Q: What does ML-HSE06 hybrid DFT give for cubic Lu₂Pd₂O₇ [Fd3̄m]?
A: The estimated Eg is 2.7 eV.

Task: estimate the ML-r²SCAN+rVV10 result for monoclinic Ti₁₂In₃CuGe₃P₂Se₂₆ [C2].
Answer: bulk modulus B0 41 GPa

Task: estimate the ML-r²SCAN+U result for monoclinic V₂GeO₆ [C2].
Answer: formation energy -2.2 eV/atom

Q: What does ML-r2SCAN meta-GGA give for cubic RbN (100) [Fm3̄m]?
A: The adsorption energy of OH calculated with the r²SCAN functional is -0.8 eV.